A fitted model's guesses (not first-principles results)

At the ML-r²SCAN on a learned potential's paths level, Si migration by the interstitial mechanism in VSi2 (space group Fddd) (path: the easiest) shows a barrier height for migration of 0.42 eV.
At the ML-r²SCAN with HSE06 band edges level, a substitutional silver impurity at the zinc site in monoclinic ZnMg2S3 (space group Cc) (growth conditions giving the lowest defect formation energy) (remark: further charges may be stable) shows a formation energy with the Fermi level at midgap of 0.43 eV.